formula  space group  method  Drude plasma frequency [eV]
Ni5Cu2Zn  I4/mmm  ML-r2SCAN  4.96
Mg2Cu4Al3  Cmce  ML-r2SCAN  5.60
Cr3Mn2Ga2  R-3m  ML-r2SCAN  2.62
Ca2Ru2W2P  I-4m2  ML-r2SCAN  3.22
Y2NiSn2  C2/m  ML-r2SCAN  2.58
La5Ca4Pt4  I4/m  ML-r2SCAN  2.05
NbWCr2  Fm-3m  ML-r2SCAN  6.28
Ca2Ir6B  Fm-3m  ML-r2SCAN  5.04